Machine-learning estimates for known or invented materials:

Task: estimate the ML-r2SCAN+rVV10 result for AlB2-type ThNi₂(10-10)/tetragonal ScVO₄(101).
Answer: dipole-induced potential shift at the interface 0.6 eV

Q: What does ML-r2SCAN+rVV10 give for trigonal CaCd₂As₂(10-11)/rhombohedral B₆P(10-11)?
A: The dipole-induced potential shift at the interface is -2.0 eV.

Q: What does ML-r2SCAN+rVV10 give for body-centered tetragonal In(101)/monoclinic Ga₂O₃(100)?
A: The dipole-induced potential shift at the interface is -0.2 eV.

Task: estimate the ML-r2SCAN+rVV10 result for R-3 CrGeTe3(0001) on I4/mmm Ca4Bi2O(001).
Answer: dipole-induced potential shift at the interface 0.7 eV

Q: What does ML-r2SCAN+rVV10 give for spinel Mg₂GeO₄(111)/β-ZrMo₂O₈(20-1)?
A: The dipole-induced potential shift at the interface is -1.0 eV.

Q: What does ML-r2SCAN+rVV10 give for cubic TbHg(110)/tetragonal CaHI(001)?
A: The dipole-induced potential shift at the interface is 0.6 eV.

Q: What does ML-r2SCAN+rVV10 give for tetragonal HfO₂(001)/cubic LaN(100)?
A: The dipole-induced potential shift at the interface is 2.2 eV.

Q: What does ML-r2SCAN+rVV10 give for cubic NiAl(110)/tetragonal ZnSnAs₂(110)?
A: The dipole-induced potential shift at the interface is 0.4 eV.

Task: estimate the ML-r2SCAN+rVV10 result for hexagonal Si₃N₄(10-10)/cubic Rb₂Te(111).
Answer: dipole-induced potential shift at the interface 2.8 eV

Q: What does ML-r2SCAN+rVV10 give for cubic BAs(110)/tetragonal CdGeAs₂(110)?
A: The dipole-induced potential shift at the interface is 0.4 eV.

Q: What does ML-r2SCAN+rVV10 give for orthorhombic Ru₄Si₃(001)/orthorhombic RuAs₂(010)?
A: The dipole-induced potential shift at the interface is -0.3 eV.

Q: What does ML-r2SCAN+rVV10 give for Pnnm CaCl2(100) on F-43m BeSe(100)?
A: The dipole-induced potential shift at the interface is -0.1 eV.

Q: What does ML-r2SCAN+rVV10 give for tetragonal SnO₂(110)/rhombohedral Y₆WO₁₂(11-20)?
A: The dipole-induced potential shift at the interface is 2.5 eV.

Q: What does ML-r2SCAN+rVV10 give for hexagonal LaSeF(0001)/tetragonal InGaAs₂(112) [zincblende (110)]?
A: The dipole-induced potential shift at the interface is -0.6 eV.

Q: What does ML-r2SCAN+rVV10 give for PbFCl-type LaSF(001)/α-Zn₂SiO₄(21-31)?
A: The dipole-induced potential shift at the interface is -0.1 eV.

Q: What does ML-r2SCAN+rVV10 give for TiSi₂(001) [Cmcm]/rhombohedral Al₂O₃(01-12), fit 2?
A: The dipole-induced potential shift at the interface is 1.0 eV.